GaPt2Si5Sr4 (P-6m2) by ML-DFT-r2SCAN => universal anisotropy index 0.276
trigonal Ni2In3 (01-11)/B1 KF (100) stack by ML-r²SCAN+rVV10 => shortest distance across 2.22 Å
SnZr8 (I4/mmm) by ML-DFT-r2SCAN => absorption of a small sphere in water (700 to 1350 nm) 4.25 μm²/μm³
BiPSr2Zn (P2_1/m), 300 K by ML-r²SCAN+rVV10 => median lifetime (heat carriers) 13.9 ps
Ag21In2Mg5Ni28Si7 (Cm) by ML-DFT-r2SCAN => states at the Fermi level 0.479 per eV per atom
ORbTe2Zr2 (P-3m1) by ML-r²SCAN+rVV10 => interband ε2 (2 eV) 5.99
AgAsPdSe3 (P2_12_12_1) by ML-r²SCAN+rVV10 => cohesive energy 3.32 eV/atom
CuFSrTe (P4/nmm), point defect Li_Sr by ML-r²SCAN with HSE06 band edges (remark: further charges may be stable) => transition level below conduction band (0/-1) 2.47 eV
amorphous Ti55N45 oxide by ML-r²SCAN+rVV10 (remark: a learned potential made the glass) => mean bond length 1.832 Å
Ag2As2Cs3Na (Pm) by ML-r²SCAN+SOC => r2SCAN gap with the coupling 1.13 eV
MoO7P2 (C2) by ML-r²SCAN+U => largest spin moment within a sphere 1.10 μB
CdMg3S4 (P-43m), point defect S_Cd, defect formation energy minimized over growth conditions by ML-r²SCAN with HSE06 band edges (remark: further charges may be stable) => formation energy with Fermi level at valence band top (charge +2) 0.84 eV
Mg3O5V2 (P3) by ML-r²SCAN+U => magnon bandwidth 137 meV
BiCaPt3 (Cmcm) by ML-DFT-r2SCAN => density 13.2 g/cm³
In3Ta2Zn (R-3m) by ML-DFT-r2SCAN => reflectance (650 nm) 52.3 %
MnPt5Sn6TmZn10 (P6/mmm) by ML-DFT-r2SCAN => interband ε2 (5 eV) 7.52